Surrogate-model predictions

| Crystal | Method | Interfacial work of separation [J/m²] |
|---|---|---|
| Pnnm Zr$_2$Se (100)/Fm-3m mercury polonide (110) | ML-r²SCAN+rVV10 | 1.85 |
| Cmcm niobium monoboride (111)/Pa-3 palladium diantimonide (111) | ML-r²SCAN+rVV10 | 2.95 |
| F-43m indium phosphide (100)/Amm2 potassium niobate (100) | ML-r²SCAN+rVV10 | 0.68 |
| P63/mmc Os(0001) on Pm-3m LuMg(111) | ML-r²SCAN+rVV10 | 3.82 |